Estimated by a model fitted to DFT

- rutile SnO2 [P42/mnm], Ca on Sn's site next to Ga on Sn's site: ML-estimated HSE06 binding energy (positive if they attract) (Ca_Sn(0) + Ga_Sn(-1) → Ca_Sn–Ga_Sn(-1)) 0.83 eV
- bixbyite In2O3 [Ia-3], nearest-neighbor pair of strontium at an indium site and gallium on the indium site: ML-HSE06 binding energy (positive if they attract) (Ga_In(0) + Sr_In(-1) → Ga_In–Sr_In(-1)) 0.18 eV
- CdTe, Br atom at an interstitial site in the -1 charge state, zinc-blende: ML-predicted r2SCAN diffusion barrier 0.85 eV
- wurtzite ZnO, silver substituting for zinc next to silicon substituting for oxygen: surrogate HSE06 (remark: shallow levels aren't counted) transition level above valence band (+1/0) 1.7 eV
- wurtzite GaN [P63mc], complex of a vacancy on the N site and a C interstitial: ML-estimated HSE06 binding energy of the pair in charge state +2 1.23 eV
- rutile GeO2 [P42/mnm], nearest-neighbor pair of N substituting for O and C in place of one O atom: surrogate HSE06 (remark: shallow levels aren't counted) transition level above valence band (0/-1) 2.82 eV
- 4H-SiC, substitutional As on the Si site immediately neighbouring substitutional Te on the Si site: ML-predicted HSE06 defect-pair binding energy for As_Si(+1) + Te_Si(0) → As_Si–Te_Si(+1) 0.15 eV
- wurtzite AlN [P63mc], interstitial H in the first coordination shell of As occupying one N site: surrogate HSE06 (remark: shallow levels aren't counted) transition level for +3/+2 relative to the VBM 0.26 eV
- α-Al2O3 [R-3c], complex of C at an O site and a Cu atom at an interstitial site: surrogate HSE06 binding energy for all-neutral constituents 5.65 eV
- β-Ga2O3, complex of substitutional Ti on the Ga site and B substituting for Ga at nearest-neighbour separation: ML-predicted HSE06 complex binding energy with E_F at mid-gap 0.15 eV
- Si2N2O [Cmc21], boron replacing a silicon atom next to hafnium on the silicon site: ML-predicted HSE06 binding energy (positive if they attract) (B_Si(+1) + Hf_Si(0) → B_Si–Hf_Si(+1)) 0.6 eV
- Co, substitutional Cd on the Co sublattice diffusing with a Co vacancy, hcp: estimated r2SCAN migration enthalpy 0.96 eV
- litharge-type SnO, Si on O's site next to Sr on Sn's site: ML-HSE06 (remark: shallow levels aren't counted) (+1/0) level measured from the valence band maximum 0.42 eV
- HfZrO4 [Pc], complex of Ga on the Zr site and Re in place of one Zr atom, an ordered alloy: ML-predicted HSE06 neutral-state association energy 3.03 eV
- La2O3 [P-3m1], P migration by the interstitial mechanism, hexagonal, charge +1: ML-estimated HSE06 migration barrier 1.21 eV
- rock-salt MgO, Ge on Mg's site next to interstitial Co: ML-predicted HSE06 (remark: shallow levels aren't counted) transition level above valence band (0/-1) 5.54 eV
- α-quartz SiO2 [P3221], Mg_Si-O_i complex: ML-HSE06 energy released by the reaction Mg_Si(-1) + O_i(0) → Mg_Si–O_i(-1) 1.98 eV
- HfSiO4 [I41/amd], Si on the Hf sublattice directly beside the S-on-O substitution: ML-HSE06 energy lowering upon pairing, S_O(+4) + Si_Hf(0) → S_O–Si_Hf(+4) 3.04 eV
- baddeleyite (ZrO2), Al on Zr's site next to In on Zr's site: ML-HSE06 charge-conserving binding energy for Al_Zr(-1) + In_Zr(-1) → Al_Zr–In_Zr(-2) 0.02 eV
- monoclinic HfO2, Lu-on-Hf substitution next to the Hf monovacancy: estimated HSE06 charge-conserving binding energy for Lu_Hf(-1) + v_Hf(-2) → Lu_Hf–v_Hf(-3) -0.02 eV
- zinc-blende GaSb, Be_Ga substitutional defect with Y occupying one Ga site as its nearest neighbour: surrogate HSE06 binding energy with the Fermi level at mid-gap 0.12 eV
- fluorite CeO2, Ga in place of one Ce atom paired with a Co_i interstitial: ML-HSE06 binding energy (positive if they attract) (Ga_Ce(-1) + Co_i(-1) → Ga_Ce–Co_i(-2)) 1.36 eV
- TaN, Bi_Ta + V_Ta complex, WC-type: estimated r2SCAN rate-limiting migration barrier 3.97 eV
- bulk 2H-MoS2, As in place of one S atom next to Ge substituting for Mo: ML-predicted HSE06 (remark: shallow levels aren't counted) location of ε(0/-1) above the valence band edge 0.19 eV